Values estimated by a neural network for possibly hypothetical materials:

Calculations on glassy In0.18Te0.2S0.62 with ML-r²SCAN with HSE06's shift (remark: a learned potential made the glass; this method failed a lab check) yield an estimated E_Tauc of 1.24 eV.
Calculations on orthorhombic Rb2Ga12O17 [Pmma] with ML-r2SCAN yield an electronic contribution to the dielectric constant of 3.50.